Crystal	Space group	Method	DOS effective mass m_d* of the conduction band [m0]
K4Nb2Se11	Fmm2	ML-r²SCAN+rVV10	2.35
K₁₀CeTl₂Mo₃Br₆Cl₁₈	No. 2	ML-r²SCAN+U+rVV10	14.6
Cs₂NiSe₂	No. 71	ML-r²SCAN+rVV10	4.1
Nb3Se8Br4	P2/m	ML-r²SCAN+rVV10	3.0